Approximate values from a learned model for real and hypothetical materials (not simulated directly).

ML-r²SCAN+rVV10 with HSE06 band edges gives 1L ZrSe$_3$ contacted by Ta(111) (remark: this method failed a lab check) an n-type Schottky barrier of 0.16 eV.

ML-r²SCAN with HSE06 band edges gives Pr on Sc's site in La2ScAlO6 in P21/c (in the growth that favours it most) (remark: further charges may be stable) a formation energy with the Fermi level at midgap of 2.12 eV.

ML-HSE06 + SOC gives the interface of In$_{0.75}$Ga$_{0.25}$As$_{0.4375}$P$_{0.5625}$ with GaAs$_{0.375}$P$_{0.625}$ on a (001) AlAs$_{0.9375}$Sb$_{0.0625}$ substrate (remark: this method failed a lab check) a valence-band edge of In$_{0.75}$Ga$_{0.25}$As$_{0.4375}$P$_{0.5625}$ above that of GaAs$_{0.375}$P$_{0.625}$ of 0.02 eV.

ML-r²SCAN+rVV10 predicts that a-Si$_{12.8}$Ta$_{11.8}$B$_{8.2}$O$_{67.3}$ (remark: a learned potential made the glass) has a gravimetric density of 4.25 g/cc.

ML-r2SCAN meta-GGA predicts that Eu$_2$GeMoAs$_3$Ru$_3$ in No. 139 has a ΔE$_f$ of -0.69 eV atom⁻¹.

ML-r²SCAN+rVV10 gives amorphous Sr oxynitride with 21% N (remark: a learned potential made the glass) a Young's modulus of 45.4 GPa.

an ML model of an optimally tuned hybrid with spin-orbit coupling gives CsGaSe$_2$ in No. 122 a predicted bandgap energy of 3.74 eV.

ML-r²SCAN+rVV10 predicts that an isolated W solute atom in C in No. 166 has a solution enthalpy referenced to the pure solute element of 4.71 eV.

ML-r²SCAN+rVV10 gives Tl$_2$BeF$_4$(001) [Pnma] covered by TaTe$_4$(100) [P4/mcc] (remark: this method failed a lab check) a work of separation (WoS) of 0.25 J m-2.

ML-r²SCAN+rVV10 predicts that Tl(0001) on Zr-ended SrZrO3(101) (orthorhombic perovskite structure) (remark: this method failed a lab check) has an interfacial cleavage energy of 0.62 J m-2.

ML-r²SCAN+rVV10 gives 1L HfSe$_2$ contacted by TaS$_2$ an unrelaxed work of separation W$_{sep}$ of 0.26 J m-2.

ML-r2SCAN meta-GGA gives Fe7Co2Ni2Ir2Pt in P-4 an electron-phonon resistivity at 300 K of 12.7 micro-ohm cm.

ML-r²SCAN+rVV10 with HSE06 band edges predicts that InBO$_3$(10-11) [R-3c] with a ZrSi$_2$(021) [Cmcm] overlayer (remark: this method failed a lab check) has an n-type Schottky barrier of 0.81 eV.

ML-r²SCAN+rVV10 predicts that CNTe$_2$F$_5$ in No. 2 has a predicted bandgap energy of 2.73 eV.

ML-r²SCAN+rVV10 predicts that K$_2$Ac$_2$HfBr$_2$Cl$_{10}$ in No. 166 has an average electron effective mass of 7.1 m_0.

ML-r2SCAN meta-GGA predicts that the Ni$_2$Ga$_3$/β-Ga$_2$O$_3$(001) interface has an interface energy E$_{int}$ of 1.53 J m-2.